crystal & space group & case & theory & remark & result \\
\hline
Zr$_{2}$Ag on top of CdZnTe$_{2}$(001) & - & - & ML-r2SCAN with HSE06 band edges & this method failed a lab check & n-type barrier height 0.54 eV \\
Sb on top of c-BN(110) & - & - & ML-r2SCAN with HSE06 band edges & this method failed a lab check & n-type barrier height 2.37 eV \\
FeCoNi$_{2}$ & F$\bar{4}$3m, cubic & (111) face & ML-r2SCAN & - & surface energy σ 2.42 J/m2 \\
Ru(0001) on BeAl2O4(100) (olivine structure) & - & - & ML-r2SCAN+rVV10 with HSE06 band edges & - & n-type barrier height 5.27 eV \\
amorphous aluminum hafnium silicon oxide (Al$_{0.6}$Hf$_{0.33}$Si$_{0.07}$O$_{1.7}$) & - & - & ML-r2SCAN+rVV10 & a learned potential made the glass & formation energy relative to the pure elements -3.38 eV per atom \\
In$_{0.5}$Ga$_{0.5}$As$_{0.5}$P$_{0.5}$–In$_{0.125}$Al$_{0.875}$As$_{0.0625}$P$_{0.9375}$ heterointerface on a (001) Al$_{0.625}$Ga$_{0.375}$As substrate & - & - & ML-HSE06 + spin-orbit coupling & this method failed a lab check & valence band offset ΔE$_{v}$ (positive if lower in the second layer) 0.68 eV \\
La$_{3}$CTe & Pnma, orthorhombic & (100) face & ML-r2SCAN+rVV10 & - & surface energy σ 0.78 J/m2 \\
TlLi$_{5}$W$_{6}$O$_{12}$ & Fdd2, orthorhombic & - & ML-HSE06 & - & estimated energy gap 1.88 eV \\
Ba$_{2}$AsF$_{7}$ & C2/c, monoclinic & - & ML-r2SCAN+rVV10 & - & elastic shear modulus 17.2 GPa \\
chalcopyrite CuAlTe$_{2}$(110) grown on orthorhombic K$_{2}$PtS$_{2}$(011) & - & - & ML-r2SCAN+rVV10 with HSE06 band edges & - & valence band offset ΔE$_{v}$ (positive if lower in the substrate) 0.16 eV \\
HfW$_{2}$O$_{5}$ & Cmcm, orthorhombic & - & ML-r2SCAN & - & elastic shear modulus 54 GPa \\
CsLa$_{7}$P$_{2}$H$_{3}$O$_{22}$ & Imm2, orthorhombic & - & ML-PBEsol & - & elastic shear modulus 33.7 GPa \\
Np$_{2}$OCl$_{8}$ & Immm, orthorhombic & - & ML-HSE06 & - & estimated energy gap 2.43 eV \\
BaNbSbO$_{6}$ & P$\bar{3}$1c, trigonal & K$_{Ba}$ center & ML-r2SCAN with HSE06 band edges & further charges may be stable & E(+/0) - E$_{VBM}$ 0.72 eV \\
BaGd$_{2}$S$_{4}$ & Pnma, orthorhombic & - & ML-r2SCAN & - & bulk modulus K 61 GPa \\
I4/mcm AgAuF4(112) on P63/mcm Ti5Si3(0001) & - & - & ML-r2SCAN+rVV10 & this method failed a lab check & ideal work of separation (W$_{sep}$) 5.70 J/m2 \\
amorphous As25Ga14S61 & - & - & ML-r2SCAN+D3 & a learned potential made the glass & energy of formation (E$_{form}$) -0.25 eV per atom \\
RuNbO$_{4}$ & I4$_{1}$md, tetragonal & - & ML-r2SCAN & - & estimated energy gap 0.04 eV \\
MnNbN & P4/nmm, tetragonal & (101) face & ML-r2SCAN & - & surface energy σ 2.06 J/m2 \\
AcBiCd$_{2}$O$_{6}$ & R3, rhombohedral & - & ML-r2SCANh & - & static dielectric constant κ 16.1 \\
amorphous S-Te-Si-Ge (38 at.% Te, 11 at.% Si and 6 at.% Ge, balance S) & - & - & ML-r2SCAN+rVV10 & a learned potential made the glass & elastic modulus (E) 16.2 GPa \\
Al$_{2}$O$_{3}$ with a BaPb metal gate & - & - & ML-r2SCAN & a learned potential made the glass & unrelaxed W$_{ad}$ 1.55 J/m2 \\
Ba$_{5}$Pt$_{2}$Sn & I4/mcm, tetragonal & - & ML-r2SCAN & - & bulk modulus K 27.2 GPa \\
Gd3VO7 & R3m & (11-20) surface, from the bulk band edges & ML-r2SCAN & - & valence band maximum below the vacuum level 5.04 eV \\